Rough figures, taken from calculations and perturbed at random.

Turning to a CdSeTe (Te fraction 0.625)/CdTe heterostructure, coherently strained to (001)-oriented CdTe, the approximate HSE06+SOC conduction band offset ΔE_c (positive if lower in the first layer) amounts to 0.26 eV.
This section concerns P_Ge at the GaAs/Ge(110) heterointerface (1.46 × 10¹⁴ atoms per square centimeter), whose energy change on moving the impurity from bulk germanium to the interface in approximate HSE06 is -0.1 eV.
Approximate r2SCAN+rVV10 puts the work of adhesion for the Nb3TeCl7 bilayer at about 0.29 J m-2.
As for cubic ScN (100) on trigonal CaI2 (0001), the interfacial work of separation with approximate r2SCAN+rVV10 comes out at about 0.2 J m-2.
If approximate r2SCAN+rVV10 with HSE06 band edges is used for the W (100)–ML MoTe2 interface (remark: the sheet didn't stay whole; this method failed a lab check: a barrier's change between two contacts, against spectra), the resulting Schottky barrier height for electrons is about 1.1 eV.
Using approximate r2SCAN, we find that the minimum computed energy of the pair at 4.36 Å relative to the pair at its shortest separation (total charge 0) for the Si-Si pair (Si_C–Si_C) in 4H-carborundum (P6_3mc) is 0.3 eV.
Note on the C-Hf pair (C_N–Hf_Al) in AlN (aluminium nitride): minimum computed energy of the pair at 4.37 Å relative to the pair at its shortest separation (total charge 0) with approximate r2SCAN is about 0.4 eV.
Question: For PbBi2Te4 on PtSTe (remark: unreliable, as it has next to no gap), what is the conduction band offset ΔE_c (positive if lower in the bottom layer) in approximate r2SCAN+rVV10 with HSE06 band edges? Answer: -1.23 eV.
If approximate HSE06 is used for As_i diffusion in CdTe (cadmium(II) telluride) (q=-1), the resulting energy barrier for three-dimensional migration is 0.79 eV.
Approximate r2SCAN+rVV10 work of adhesion for the Ni2SbSe2 bilayer (remark: this method failed a lab check: work of separation): 0.77 J m-2.
Going by approximate r2SCAN, the segregation energy E_seg from the GaAs interior for Al- or Ga-site Ge at the Al0.25Ga0.75As-on-GaAs(001) interface (0.78 × 10¹⁴ atoms per square centimeter) should be about 0.1 eV.
Approximate r2SCAN relative energy when substituting for As in the first In0.5Al0.5As atomic layer (main interface site = 0) for As- or P-site C at the In0.5Al0.5As-on-InP(001) interface (1.43 × 10¹⁴ atoms per square centimeter): 0.04 eV.
The value we adopt for the approximate r2SCAN minimum computed energy of the pair at 5.37 Å relative to the pair at its shortest separation (total charge +1) of the N-vacancy pair (N_O–V_O) in rhombohedral lanthanum aluminium oxide is 0.29 eV.
The short answer is that the approximate r2SCAN pairing energy ((Ta_Hf-O_i)¹⁺ formed from Ta_Hf¹⁺ + O_i⁰, energy released on pairing) for the Ta-O pair (Ta_Hf–O_i) in ordered Hf0.5Zr0.5O2 (Pc, ordered alloy) is about 0.2 eV.
The short answer is that the approximate r2SCAN (VASP, relaxed) dopant segregation energy referenced to the bulk for Ga-doped a-Ti0.50(Si,Ge)0.50/Si0.5Ge0.5 contact sample 17 (dopant on Si site 1, plane 3, coordination: 3 Ge + 1 Si) is -0.3 eV.
